{"formula": "Cu2Cr3CsS8", "sg": "R-3m", "xc": "ML-DFT-r2SCAN", "plasma frequency [eV]": 1.7}